Surrogate-model predictions

formula, system, theory, remark, result
monoclinic HfO2, In_Hf-N_i complex, surrogate HSE06, -, charge-conserving binding energy for In_Hf(-1) + N_i(-3) → In_Hf–N_i(-4) -0.42 eV
4H-SiC, C on Si's site next to In on C's site, ML-estimated HSE06, shallow levels aren't counted, +2/+1 charge-state transition energy above the VBM 0.45 eV
sapphire (Al2O3), nearest-neighbor pair of Zn replacing an Al atom and a W atom occupying an Al site, ML-estimated HSE06, shallow levels aren't counted, position of the +1/0 level above the VBM 3.89 eV